Cl6NpRb2 in Fm-3m, no. 225; ML-r2SCAN+rVV10; hole effective mass mh* 11.6 m_0
Bi3NbO5Cl4 in P21/m; ML-r2SCAN+rVV10; hole effective mass mh* 1.84 m_0
H12C8SBr2O3 in P21, no. 4; ML-r2SCAN+rVV10; hole effective mass mh* 7.5 m_0
Li2MgHfS4 in P1; ML-r2SCAN; hole effective mass mh* 0.93 m_0
Cl6CrFr2Na in Fm-3m, no. 225; ML-r2SCAN+U+rVV10; hole effective mass mh* 3.6 m_0
Y3PS3 in R3c, carriers: holes; ML-HSE06 with spin-orbit coupling where it matters, averaged at 300 K, over all directions; HSE06 mean hole effective mass mh* 0.55 m_0
Al2As4CaSr2 in P1, no. 1; ML-r2SCAN+rVV10; hole effective mass mh* 0.53 m_0
ordered Cs0.8K2Rb1.2RuO4 in C2/m, no. 12; ML-r2SCAN; hole effective mass mh* 34 m_0
Br4RbSTa in Cmc21, no. 36; ML-r2SCAN+rVV10; hole effective mass mh* 2.63 m_0
O3PoRb2 in P41212, no. 92; ML-r2SCAN+rVV10; hole effective mass mh* 4.4 m_0
CoNa6Se4 in P63mc, no. 186; ML-r2SCAN; hole effective mass mh* 6.3 m_0
H2O14PdS4 in P21/c, no. 14; ML-r2SCAN+rVV10; hole effective mass mh* 9.7 m_0
Fe2Cu4CCl2O8 in P21/m; ML-r2SCAN+U+rVV10; hole effective mass mh* 4.6 m_0
Fr2H6LiMn in P-3m1, no. 164; ML-r2SCAN; hole effective mass mh* 19.4 m_0
C11H10AuN3O3 in P2/c, no. 13; ML-r2SCAN+rVV10; hole effective mass mh* 4.7 m_0
C26H46Sn2 in P-1, no. 2; ML-r2SCAN+rVV10; hole effective mass mh* 5.2 m_0
F6GaGeIn in P3m1, no. 156; ML-r2SCAN; hole effective mass mh* 4.8 m_0
RbHf2N3 in P-3m1; ML-r2SCAN; hole effective mass mh* 0.76 m_0
AuLiLu4O8 in Cmmm, no. 65; ML-r2SCAN; hole effective mass mh* 2.24 m_0
Lu2RuO5 in C2/c; ML-r2SCAN; hole effective mass mh* 5.7 m_0
CdAlGeAs3 in P21; ML-r2SCAN+rVV10; hole effective mass mh* 0.40 m_0
SrCd3SiN4 in I41/a; ML-r2SCAN; hole effective mass mh* 1.85 m_0
BeFrHg4In2NaTe9 in Cm, no. 8; ML-r2SCAN+rVV10; hole effective mass mh* 0.59 m_0
C24H18Br4N2O8 in P-1, no. 2; ML-r2SCAN+rVV10; hole effective mass mh* 7.3 m_0
Ca4N8ScTa2Y in C2/m, no. 12; ML-r2SCAN; hole effective mass mh* 0.57 m_0
RbCON4H in P-1, no. 2; ML-r2SCAN; hole effective mass mh* 14.0 m_0
AgBr5Np in C2/c, no. 15; ML-r2SCAN+rVV10; hole effective mass mh* 4.2 m_0
SrCaVMoO6 in P21; ML-r2SCAN+U; hole effective mass mh* 3.08 m_0
As3Cs12SbSe2Tl4 in P-1, no. 2; ML-r2SCAN+rVV10; hole effective mass mh* 3.6 m_0
MgO4PbV in P41, no. 76; ML-r2SCAN+U; hole effective mass mh* 10.0 m_0
Fe3Nb2O21Ta4 in P-3, no. 147; ML-r2SCAN+U; hole effective mass mh* 5.6 m_0
F13Mg2NNa2Tc2 in P1, no. 1; ML-r2SCAN; hole effective mass mh* 36 m_0